ML-DFT-r2SCAN gives Ce2Ir3Ge5 (space group Ibam) an E_form (SOC) of -0.8 eV per atom.